Estimates for ideal, clean interfaces

According to surrogate r2SCAN+rVV10, a CaMoO4(001) (I4_1/a)/NiSi3P4(100) (I-42m) stack has a work of separation of 0.4 J/m².

According to surrogate r2SCAN+rVV10, an Al2O3(0001) (R-3c)/CaCd2Sb2(0001) (P-3m1) stack has a work of separation of 1.4 J/m².

According to surrogate r2SCAN+rVV10, a MgSiN2(010) (Pna2_1)/TeO3(01-12) (R-3c) stack has a work of separation of 3.3 J/m².

According to surrogate r2SCAN+rVV10, a Nb(100) (Im-3m)/TiSi2(010) (Fddd) stack has a work of separation of 4 J/m².

At the surrogate r2SCAN+rVV10 level, a SrTl(110) (Pm-3m)/CdSnP2(110) (I-42d) stack (remark: this method failed a lab check: work of separation) shows a work of separation of 1.5 J/m².

At the surrogate r2SCAN+rVV10 level, a Ti8Se3(001) (C2/m)/TiIr3(110) (Pm-3m) stack shows a work of separation of 4.8 J/m².

At the surrogate r2SCAN+rVV10 level, a PtSi(011) (Pnma)/TaRu(110) (P4/mmm) stack shows a work of separation of 3.8 J/m².

At the surrogate r2SCAN+rVV10 level, a Mo3Al2C(100) (P4_132)/Rh(100) (Fm-3m) stack shows a work of separation of 5 J/m².

At the surrogate r2SCAN+rVV10 level, P4mm BaTiO3(100) on I4/mmm Sr3Ti2O7(001) shows a work of separation of 2.9 J/m².

According to surrogate r2SCAN+rVV10, a TaIr3(100) (Pm-3m)/Ta2GaC(0001) (P6_3/mmc) stack has a work of separation of 6.8 J/m².

At the surrogate r2SCAN+rVV10 level, a NdPt2(111) (Fd-3m)/Al4CO4(010) (Cmc2_1) stack (remark: this method failed a lab check: work of separation) shows a work of separation of 1.8 J/m².

According to surrogate r2SCAN+rVV10, a CuAu3(100) (Pm-3m)/Cu2MgSiSe4(010) (Pmn2_1) stack (remark: this method failed a lab check: work of separation) has a work of separation of 1.1 J/m².

According to surrogate r2SCAN+rVV10, a Pb(111) coating on rock salt-structured NbN(001) (remark: this method has passed no lab check, and failed one on pairs that react) has a work of separation of 1 J/m².

According to surrogate r2SCAN+rVV10, P3121 Te(10-10) on I-42d MgSiAs2(001) has a work of separation of 0.9 J/m².

At the surrogate r2SCAN+rVV10 level, a LaSeF(10-12) (P6_3/mmc)/Ge(110) (Fd-3m) stack shows a work of separation of 1.1 J/m².

At the surrogate r2SCAN+rVV10 level, R-3c LaCuO3(10-14) on Pbam Ru5Si3(010) shows a work of separation of 3.5 J/m².

At the surrogate r2SCAN+rVV10 level, a Ta(110) (Im-3m)/BaCO3(001) (Pnma) stack (remark: this method failed a lab check: work of separation) shows a work of separation of 0.6 J/m².

At the surrogate r2SCAN+rVV10 level, a SrTa2O6(100) (Pnma)/SrNb2O6(010) (P2_1/c) stack shows a work of separation of 1.9 J/m².

At the surrogate r2SCAN+rVV10 level, a C(0001) (P6_3/mmc)/InP(111)A (F-43m) stack (remark: this method failed a lab check: work of separation) shows a work of separation of 0.3 J/m².

At the surrogate r2SCAN+rVV10 level, Ca(111) on ZrC(001) (rock salt structure) (remark: this method has passed no lab check, and failed one on pairs that react) shows a work of separation of 1.7 J/m².

According to surrogate r2SCAN+rVV10, Pnma ZrPtGe(101) on Pmmn Cu3Al(021) has a work of separation of 3 J/m².

At the surrogate r2SCAN+rVV10 level, a CuAu(110) (P4/mmm)/Ca(100) (Fm-3m) stack shows a work of separation of 2.3 J/m².

According to surrogate r2SCAN+rVV10, a Be(0001) coating on α-MoB-structured MoB(110) (remark: this method has passed no lab check, and failed one on pairs that react) has a work of separation of 3.3 J/m².

At the surrogate r2SCAN+rVV10 level, a Cu(100) (Fm-3m)/Rh(110) (Fm-3m) stack shows a work of separation of 3.7 J/m².

At the surrogate r2SCAN+rVV10 level, a Nb5Se4(110) (I4/m)/Ga2O3(100) (C2/m) stack (remark: this method failed a lab check: work of separation) shows a work of separation of 0.5 J/m².

At the surrogate r2SCAN+rVV10 level, a Pd2B(101) (Pnnm)/Al4C3(0001) (R-3m) stack (remark: this method failed a lab check: work of separation) shows a work of separation of 1.6 J/m².

At the surrogate r2SCAN+rVV10 level, a NiGe(001) (Pnma)/Cr3C(001) (Pnma) stack shows a work of separation of 4.7 J/m².

According to surrogate r2SCAN+rVV10, a Pb(001) coating on andalusite-structured Al2SiO5(001) (remark: this method failed a lab check: a work of adhesion's change between two substrates) has a work of separation of 0.4 J/m².

According to surrogate r2SCAN+rVV10, a ThOTe(001) (P4/nmm)/CdS(100) (F-43m) stack has a work of separation of 0.5 J/m².

At the surrogate r2SCAN+rVV10 level, a ScB2(0001) (P6/mmm)/CaZn2As2(0001) (P-3m1) stack (remark: this method failed a lab check: work of separation) shows a work of separation of 2.2 J/m².

At the surrogate r2SCAN+rVV10 level, a FePt(001) (P4/mmm)/ZrNi3(10-10) (P6_3/mmc) stack shows a work of separation of 4.7 J/m².

According to surrogate r2SCAN+rVV10, a Mo3Si(110) (Pm-3n)/Fe2B(101) (I4/mcm) stack has a work of separation of 4.8 J/m².